ML estimates for materials that may not exist (not first-principles results)

We ran ML-r²SCAN on BaNiSeCu [R3m, #160] and found that its mean imaginary dielectric constant ε₂ due to interband transitions at wavelengths of 800 to 2500 nm is 11.1.
We ran ML-r²SCAN on NbCoCuB2 [I-4m2, #119] and found that its mean imaginary dielectric constant ε₂ due to interband transitions at wavelengths of 800 to 2500 nm is 38.4.
When Ba8InAs5 [P2/m, #10] is calculated with ML-r²SCAN, the mean imaginary dielectric constant ε₂ due to interband transitions at wavelengths of 800 to 2500 nm is 3.2.
We ran ML-r²SCAN on Ca3Rh7Au2 [R-3m] and found that its mean imaginary dielectric constant ε₂ due to interband transitions at wavelengths of 800 to 2500 nm is 59.2.
We ran ML-r²SCAN on Pt5MnSn [P4/mmm, #123] and found that its mean imaginary dielectric constant ε₂ due to interband transitions at wavelengths of 800 to 2500 nm is 36.4.
We ran ML-r²SCAN on Ba15Mg8Zn4Ga12Rh6 [P4/mmm, #123] and found that its mean imaginary dielectric constant ε₂ due to interband transitions at wavelengths of 800 to 2500 nm is 28.3.
When HfAuS [C2/m, #12] is calculated with ML-r²SCAN, the mean imaginary dielectric constant ε₂ due to interband transitions at wavelengths of 800 to 2500 nm is 13.7.
We ran ML-r²SCAN on Ba2AgPd2 [R3, #146] and found that its mean imaginary dielectric constant ε₂ due to interband transitions at wavelengths of 800 to 2500 nm is 20.9.
We ran ML-r²SCAN on La3Ba2RuSn3 [P-62m, #189] and found that its mean imaginary dielectric constant ε₂ due to interband transitions at wavelengths of 800 to 2500 nm is 21.3.
When Ba4Sb3Pd5Pt9Rh [Pmn21, #31] is calculated with ML-r²SCAN, the mean imaginary dielectric constant ε₂ due to interband transitions at wavelengths of 800 to 2500 nm is 36.6.
We ran ML-r²SCAN on Cu2Al5 [C2/c] and found that its mean imaginary dielectric constant ε₂ due to interband transitions at wavelengths of 800 to 2500 nm is 69.1.
When Sr8Pd23AuO32 [I-4m2, #119] is calculated with ML-r²SCAN, the mean imaginary dielectric constant ε₂ due to interband transitions at wavelengths of 800 to 2500 nm is 7.9.
When Pt2Ga5 [C2/c, #15] is calculated with ML-r²SCAN, the mean imaginary dielectric constant ε₂ due to interband transitions at wavelengths of 800 to 2500 nm is 38.0.
When SrIn2GeSi [P3m1, #156] is calculated with ML-r²SCAN, the mean imaginary dielectric constant ε₂ due to interband transitions at wavelengths of 800 to 2500 nm is 5.7.
When LaSc3Rh4 [P3m1, #156] is calculated with ML-r²SCAN, the mean imaginary dielectric constant ε₂ due to interband transitions at wavelengths of 800 to 2500 nm is 44.2.
When Ca3ZnGaNi7 [R3m, #160] is calculated with ML-r²SCAN, the mean imaginary dielectric constant ε₂ due to interband transitions at wavelengths of 800 to 2500 nm is 45.3.